Rough figures, taken from calculations and perturbed at random

monoclinic HfO2, F_O-V_Hf pair by approximate HSE06 (remark: v_Hf(-4) may not be converged) => pair binding energy at total charge -3 1.96 eV
diamond (C), Be occupying one C site with the S-on-C substitution as its nearest neighbour by approximate HSE06 => binding energy (positive if they attract) (Be_C(-2) + S_C(+1) → Be_C–S_C(-1)) 3.81 eV
wurtzite AlN, N monovacancy next to H at an interstitial site by approximate HSE06 (remark: the atom fills the vacancy) => binding energy when E_F lies at mid-gap 1.18 eV
α-Al2O3, one C atom in place of a host O atom directly beside substitutional Ge on the Al site by approximate HSE06 (remark: C_O–Ge_Al(+4) may not be converged; the host may rearrange around C_O–Ge_Al(+4)) => energy gain upon C_O(+3) + Ge_Al(+1) → C_O–Ge_Al(+4) -0.94 eV
zinc-blende SiGe, nearest-neighbor pair of antimony on the silicon site and arsenic replacing a silicon atom, an ordered alloy by approximate HSE06 => binding energy (positive if they attract) (As_Si(+1) + Sb_Si(+1) → As_Si–Sb_Si(+2)) -0.33 eV
HfZrO4 (Pc), nearest-neighbor pair of a C_O substitution and an Al_Hf substitution, an ordered alloy by approximate HSE06 => fixed-charge binding energy for Al_Hf(-1) + C_O(-2) → Al_Hf–C_O(-3) 0.22 eV
β-Si3N4 (P63/m), Mg on Si's site next to interstitial H by approximate HSE06 => binding energy (Fermi level at mid-gap) 1.88 eV
monoclinic ZrO2, Mg_Zr-Sr_Zr complex by approximate HSE06 (remark: the host may rearrange around Mg_Zr–Sr_Zr(0); the host may rearrange around Mg_Zr(+2); the host may rearrange around Sr_Zr(+2)) => binding energy (Fermi level at the host's own trapped hole's level) -0.03 eV
bixbyite In2O3 (Ia-3), complex of N occupying one O site and an empty In lattice site at nearest-neighbour separation by approximate HSE06 (remark: N_O(+5) may not be converged; v_In(+2) can rearrange into a lower defect; the host may rearrange around v_In(+2)) => pair binding energy for a Fermi level at the host's own trapped hole's level 3.88 eV
hexagonal La2O3, Y on La's site next to a vacancy of La by approximate HSE06 => binding energy evaluated at mid-gap -0.13 eV
InGaZnO4 (P2/m), substitutional Sn on the In site as a nearest neighbour of the F interstitial, an ordered alloy by approximate HSE06 (remark: Sn_In–F_i(0) is lower with its parts further apart; Sn_In–F_i can rearrange into a lower defect; F_i can rearrange into a lower defect) => binding energy in the neutral charge state 2.17 eV
bulk 2H-MoS2, F_S-Se_S pair by approximate HSE06 (remark: F_S–Se_S(-1) has its parts in two layers) => energy lowering upon pairing, F_S(-1) + Se_S(0) → F_S–Se_S(-1) 0.27 eV